Machine-learning estimates for real and hypothetical materials (not simulated directly)

compound	space group	functional	hole effective mass m<sub>h</sub>* [m_e]
RaSr<sub>2</sub>F<sub>8</sub>	C2, no. 5	ML-r2SCAN+U	9.2
Y2(TeO3)3	P2	ML-r2SCAN	4.8